Estimated by a model fitted to DFT

Calculations on YH2(111) (Fm-3m) deposited on CaAgAs(0001) (P-62m) with ML-predicted r²SCAN+rVV10 (remark: this method failed a lab check: work of separation) yield a W_sep of 0.68 J/m^2.
Calculations on ZrGe2(010) (Cmcm) deposited on IrGe(001) (Pnma) with ML-predicted r²SCAN+rVV10 yield a W_sep of 2.93 J/m^2.